Estimates, from a fitted model

DyGe2Ni2: ML-estimated Debye temperature = 348 K